amorphous silicon-antimony-selenium (29 at.% Si, 30 at.% Sb and 41 at.% Se) by ML-r²SCAN with HSE06's shift (remark: a learned potential made the glass; this method failed a lab check) => estimated Tauc gap 1.00 eV
a-Si-K-Ge-O (cation ratio Si:K:Ge = 45:30:25) by ML-r²SCAN with HSE06's shift (remark: a learned potential made the glass; this method failed a lab check) => estimated Tauc gap 5.19 eV